compound; symmetry; system; theory; remark; result
Ru2VGe; Fm-3m; -; ML-DFT-r2SCAN; -; estimated VBM–CBM gap 0.00 eV
crystalline Ti3Nb gate electrode on a-HfO2, with 2 interfacial O atoms per nm²; -; -; ML-DFT-r2SCAN; "a learned potential made the glass; this method failed a lab check"; effective work function 3.63 eV
amorphous Si61B32Zr7 oxide; -; -; ML-r²SCAN+rVV10; a learned potential made the glass; E_form -2.89 eV atom⁻¹
orthorhombic Sc3GeSr4; No. 38; -; ML-DFT-r2SCAN; -; estimated VBM–CBM gap 0.00 eV
orthorhombic yttrium zinc sulfide (Y2ZnS4); No. 62; (100)-oriented surface; ML-DFT-r2SCAN; -; specific surface energy 0.68 J m-2
PtSi on 4H-SiC(0001); -; -; ML-DFT-r2SCAN; -; interfacial energy 1.35 J m-2
TiMn6O13; P1; -; ML-DFT-r2SCAN; -; electronic contribution to the dielectric constant 7.09
monoclinic Ta2N3F; No. 12; (001)-oriented surface; ML-DFT-r2SCAN; -; valence band maximum below the vacuum level 7.30 eV
rhombohedral calcium scandium hafnium oxide (CaSc2HfO6); No. 160; -; ML-DFT-r2SCAN; -; CBM effective mass 2.05 mₑ
amorphous Si56Ca44 oxynitride with 51% N; -; -; ML-r²SCAN+rVV10; a learned potential made the glass; E_form -2.21 eV atom⁻¹
film of Pt2B(0001) on LiCoO2(10-14); -; -; ML-r²SCAN+rVV10; this method failed a lab check; ideal work of separation (W_sep) 1.83 J m-2
Hf4GaAlN2; P-6m2; (11-20) surface; ML-DFT-r2SCAN; -; work function φ 3.46 eV
triclinic C10H14O4Pd; No. 2; -; ML-r²SCAN+rVV10; -; E_f -0.31 eV atom⁻¹
Ti6V7Al16; Fm-3m; -; ML-DFT-r2SCAN; -; bulk modulus B0 123 GPa
a-Zr0.9Lu0.1O1.95 on GaN; -; -; ML-r²SCAN with hybrid band edges; "a learned potential made the glass; this method failed a lab check"; Ec(Zr0.9Lu0.1O1.95) - Ec(GaN) 1.33 eV
1L-MoTe2/Sb(0001) interface; -; -; ML-r²SCAN+rVV10 with HSE06 band edges; this method failed a lab check; n-type barrier height 0.35 eV
monoclinic BaZnTeO5; No. 15; -; ML-DFT-r2SCAN; without LO-TO splitting; highest-frequency Γ mode without LO–TO splitting 759 cm-1
1L-GaTe/Tl(10-10) interface; -; -; ML-r²SCAN+rVV10; -; energy per unit area to separate the interface into unrelaxed slabs 0.34 J m-2
monoclinic Pr4P2Se2S; No. 12; (010)-oriented surface, from the bulk band edges; ML-DFT-HSE06; 4f levels left out; valence band maximum below the vacuum level 4.40 eV
rhombohedral ZrAl2Sb4Pd; No. 166; -; ML-DFT-r2SCAN; -; rigidity modulus 28.6 GPa
monoclinic intermetallic BaPdNi2; No. 8; neutral Pd vacancy defect (Vac_Pd), Pd-rich; ML-DFT-r2SCAN; -; ΔEf 1.21 eV
glassy Al25.3La8.6Si3.5Ti1.6O61; -; -; ML-DFT-r2SCAN; a learned potential made the glass; E_form -3.28 eV atom⁻¹
Ir(111) coating on AlPO4(10−12) (berlinite structure); -; -; ML-r²SCAN+rVV10; this method failed a lab check; separation work 0.77 J m-2
monoclinic BiICl4; No. 15; (010)-oriented surface; ML-r²SCAN+D4; -; valence band maximum below the vacuum level 7.31 eV